# Learned estimates of DFT results for materials that may not exist (not simulated directly)

ML-r2SCAN+rVV10 run on Ni (111) bonded to ReB2 (10−10) (remark: this method failed a lab check) finished: contact angle = 12 degrees
ML-r2SCAN+rVV10 run on Ni (001) bonded to LiCl (001) (remark: this method failed a lab check) finished: contact angle = 144 degrees
ML-r2SCAN+rVV10 run on CuZn (110) bonded to MgAl2O4 (001) (remark: this method failed a lab check) finished: contact angle = 129 degrees
ML-r2SCAN+rVV10 run on CuAu (101) bonded to ZrC (110) (remark: this method failed a lab check) finished: contact angle = 1 degrees
ML-r2SCAN+rVV10 run on V(110) on Ta2B(101) (CuAl2 structure) (remark: this method failed a lab check) finished: contact angle = 44 degrees
ML-r2SCAN+rVV10 run on CuZn (110) bonded to tetragonal zirconia-type ZrO2 (001) (remark: this method failed a lab check) finished: contact angle = 123 degrees
ML-r2SCAN+rVV10 run on Sb (0001) bonded to CaF2 (110) (remark: this method failed a lab check) finished: contact angle = 103 degrees
ML-r2SCAN+rVV10 run on Ga (010) bonded to La2SiO5 (−101) (remark: this method failed a lab check) finished: contact angle = 112 degrees